Rough figures, taken from calculations and perturbed at random

compound, symmetry, system, method, result
quartz-type GeO2, -, N_O substitution paired with Si in place of one Ge atom, approximate HSE06, binding energy with pair and constituents neutral 0 eV
polar orthorhombic HfO2, Pca21, complex of a N_O substitution and substitutional N on the O sublattice, approximate HSE06, binding energy of the pair in charge state -2 -0.26 eV